a-As<sub>14</sub>In<sub>8</sub>Se<sub>78</sub> / ML-r²SCAN+rVV10 (remark: a learned potential made the glass) / gravimetric density 4.6 g/cm³